Surrogate-model predictions

crystal	system	method	remark	ε(+1/0) − E_V [eV]
Si-I	Ga on Si's site next to Se on Si's site	ML-estimated HSE06	shallow levels aren't counted	0.97